Estimated by a model fitted to DFT

* MgV₂O₆(001) [C2/m]/HfS₂(0001) [P-3m1] stack: ML-r2SCAN+rVV10 work per unit area to separate the interface into two free surfaces 0.3 J/m²
* Ag(100) [Fm-3m]/Pb₂OClF(010) [Cmme] stack: ML-r2SCAN+rVV10 (remark: this method failed a lab check: work of separation) work per unit area to separate the interface into two free surfaces 0.5 J/m²
* Ni₂Si(101) [Pnma]/Ti₃B₄(001) [Immm] stack: ML-r2SCAN+rVV10 work per unit area to separate the interface into two free surfaces 4.1 J/m²
* Nb₃Al₂C(110) [P4₁32]/La(111) [Fm-3m] stack: ML-r2SCAN+rVV10 work per unit area to separate the interface into two free surfaces 3 J/m²
* Pt(111) [Fm-3m]/Ca₂AsI(0001) [R-3m] stack: ML-r2SCAN+rVV10 (remark: this method failed a lab check: work of separation) work per unit area to separate the interface into two free surfaces 0.8 J/m²
* Cu₂GeTe₃(101) [Imm2]/RbN₃(100) [I4/mcm] stack: ML-r2SCAN+rVV10 (remark: this method failed a lab check: work of separation) work per unit area to separate the interface into two free surfaces 0.4 J/m²
* Rb₂Se(111) [Fm-3m]/Li₂O(111) [Fm-3m] stack: ML-r2SCAN+rVV10 work per unit area to separate the interface into two free surfaces 0.2 J/m²
* Nb₂GaC(0001) [P6₃/mmc]/Pt₂Te₃(0001) [R-3m] stack: ML-r2SCAN+rVV10 work per unit area to separate the interface into two free surfaces 2.4 J/m²
* Bi₄Ge₃O₁₂(110) [I-43d]/Lu₂O₃(110) [Ia-3] stack: ML-r2SCAN+rVV10 work per unit area to separate the interface into two free surfaces 2.1 J/m²
* InP(100) [F-43m]/ZrOS(100) [P2₁3] stack: ML-r2SCAN+rVV10 work per unit area to separate the interface into two free surfaces 2.2 J/m²
* interface between Sr(001) and MgCO₃(10−14): ML-r2SCAN+rVV10 (remark: this method failed a lab check: a work of adhesion's change between two substrates) reversible work per unit area to separate the interface into two free surfaces 0.6 J/m²
* Pt(110) [Fm-3m]/ScPd₃(111) [Pm-3m] stack: ML-r2SCAN+rVV10 work per unit area to separate the interface into two free surfaces 3.8 J/m²
* ZrB₂(0001) [P6/mmm]/TaSi₂(0001) [P6₄22] stack: ML-r2SCAN+rVV10 work per unit area to separate the interface into two free surfaces 4.9 J/m²
* Nd(0001) [P6₃/mmc]/Cu₃PSe₄(010) [Pmn2₁] stack: ML-r2SCAN+rVV10 (remark: this method failed a lab check: work of separation) work per unit area to separate the interface into two free surfaces 2.7 J/m²
* Pt(100) [Fm-3m]/Pt₂Ge(10-10) [P-62m] stack: ML-r2SCAN+rVV10 work per unit area to separate the interface into two free surfaces 3.8 J/m²